# Machine-learning estimates (not first-principles results)

ML-r²SCAN run on CuNi3Ta2 (P4mm) finished: ΔE_f = -0.2 eV atom⁻¹
ML-r²SCAN run on Al2Cu2Pt (I-42d) finished: ΔE_f = -0.5 eV atom⁻¹
ML-r²SCAN run on Ba2Cu4Ir2Te5 (I4/mmm) finished: ΔE_f = -0.5 eV atom⁻¹
ML-r²SCAN run on Y5AgZn2 (I4/mcm) finished: ΔE_f = -0.3 eV atom⁻¹